Surrogate-model predictions for materials that may not exist:

crystal, theory, remark, electron barrier from the first layer into the second [eV]
"LaAl0.5Lu0.5O3/Ba0.5Sr0.5HfO3 heterojunction, strained to Ba0.5Pb0.5TiO3 (001)", an ML model of a dielectric-dependent hybrid with spin–orbit coupling, this method failed a lab check, -1.26
Sr0.5Pb0.5TiO3/LaGaO3 on Sr0.5Pb0.5Zr0.25Ti0.75O3(001), an ML model of a dielectric-dependent hybrid with spin–orbit coupling, this method failed a lab check, 1.97